{"compound": "Al₇Ga₈Sb₁₆Y", "space_group": "I4̄2m, tetragonal", "method": "ML-HSE06", "predicted energy gap [eV]": 1.16}
{"compound": "bismuth (Bi)", "space_group": "C2/m, monoclinic", "system": "dilute Ru dopant", "method": "ML-r2SCAN+rVV10", "enthalpy of solution from the pure element [eV]": 1.94}
{"compound": "BaTiO3/Ba0.5Sr0.5TiO3 on BaTiO3(001)", "method": "an ML model of a dielectric-dependent hybrid + SOC", "remark": "this method failed a lab check", "VBM of BaTiO₃ relative to Ba₀.₅Sr₀.₅TiO₃ [eV]": 0.00}
{"compound": "AlMnO₄", "space_group": "I4₁md, tetragonal", "method": "ML-r2SCAN+U", "compression modulus [GPa]": 225}